# Properties predicted by machine learning for possibly hypothetical materials

Calculations on an orthorhombic LaRhO3(001)/hexagonal ZnO(10-10) junction with ML-r2SCAN+rVV10 yield an interfacial dipole energy of -0.52 eV.
With ML-r2SCAN+rVV10, we obtain for an orthorhombic GeSe(100)/rosiaite-type PbSb2O6(10-12) junction an interfacial dipole energy of -0.43 eV.
Calculations on a face-centered cubic Au(110)/cubic ErAuSn(100) junction with ML-r2SCAN+rVV10 yield an interfacial dipole energy of 1.12 eV.
With ML-r2SCAN+rVV10, we obtain for P63/mmc MnAs(10-10) on Fm-3m SrSe(100) an interfacial dipole energy of 0.97 eV.
Calculations on a tetragonal CuMnAs(001)/ilmenite-type CaSnO3(0001) junction with ML-r2SCAN+rVV10 yield an interfacial dipole energy of 3.49 eV.
With ML-r2SCAN+rVV10, we obtain for Fm-3m Ar(111) on Fm-3m CsF(100) an interfacial dipole energy of -0.01 eV.
Calculations on a tetragonal Si3Ge(112) [diamond structure (110)]/cubic CaO(100) junction with ML-r2SCAN+rVV10 yield an interfacial dipole energy of 3.19 eV.
With ML-r2SCAN+rVV10, we obtain for a SnSe(111) (Cmcm)/SiO2(110) (I-42d) junction, lattice match 2 an interfacial dipole energy of -2.70 eV.